Properties predicted by machine learning for known or invented materials (not calculations):

Mg4Be3CdTe6Se2 (space group C2221, No. 20) | ML-r2SCAN+rVV10 | vibrational Helmholtz free energy at 100 K 31.7 meV per atom